Estimated by a model fitted to DFT

Within surrogate HSE06, S at a site normally held by O directly beside an empty O lattice site in rutile SnO2 is found to have a binding energy of the +6 complex of -1.69 eV.
Within ML-estimated HSE06, P replacing a Si atom next to Pt on the Si site in 4H-SiC (P63mc) is found to have a binding energy with pair and constituents neutral of 2.26 eV.
Within ML-r2SCAN, the +3 state of Y_i in Ge (Fd-3m) (diamond-cubic) is found to have a migration enthalpy of 1.29 eV.
Within surrogate r2SCAN, Ni(Ti) diffusing via V(Ti) carrying total charge -2 in TiO2 (I41/amd) (anatase) is found to have a migration barrier of 2.25 eV.
Pd in place of one Si atom next to an extra, interstitial Co atom in Si-I was studied in estimated HSE06 (remark: shallow levels aren't counted), where its E(0/-1) − E_VBM equals 0.89 eV.
Substitutional S on the O sublattice paired with a H atom at an interstitial site in theta-Al2O3 was studied in ML-HSE06 (remark: shallow levels aren't counted), where its ε(+1/-1) referenced to the valence band edge equals 4.45 eV.
Ta on Ga's site next to interstitial F in wurtzite GaN (P63mc) was studied in estimated HSE06, where its energy released by the reaction Ta_Ga(+2) + F_i(-1) → Ta_Ga–F_i(+1) equals 1.32 eV.
Within ML-estimated r2SCAN, the 0 state of the interstitial Ar atom in ZnO (P63mc) (wurtzite) is found to have a kinetic barrier to long-range diffusion of 0.73 eV.
Within surrogate HSE06, the Cu_Ga substitutional defect next to the La-on-Ga substitution in zinc-blende GaAs (F-43m) (remark: shallow levels aren't counted) is found to have a charge transition level (0/-1) below the conduction band minimum of 1.1 eV.
The Ta_W-Zr_W pair in 2H-WSe2 was studied in surrogate HSE06, where its complex binding energy for total charge -1 equals -0.03 eV.
Lu at a site normally held by Zr next to a vacancy on the Zr sublattice in baddeleyite (ZrO2) was studied in estimated HSE06 (remark: shallow levels aren't counted), where its ε(-1/-3) above the valence band maximum equals 2.16 eV.
Sn on Ge's site next to interstitial Li in quartz-type GeO2 was studied in estimated HSE06, where its binding energy in the neutral charge state equals 0.61 eV.
Br_int, q = +1 in YOF (rhombohedral) was studied in surrogate HSE06, where its activation energy for migration equals 1.31 eV.
Within ML-estimated HSE06, a complex of Ca substituting for Hf and a N_i interstitial in monoclinic HfO2 (P21/c) (remark: shallow levels aren't counted) is found to have a transition level above valence band (0/-1) of 2.5 eV.
The V_O defect with the Na_i defect as its nearest neighbour in alpha-quartz SiO2 was studied in ML-HSE06 (remark: shallow levels aren't counted), where its thermodynamic +3/+1 level above the valence band equals 1.65 eV.
Within estimated r2SCAN, the Ge interstitial in charge state +2 in garnet Y3Al5O12 is found to have a migration barrier of 0.9 eV.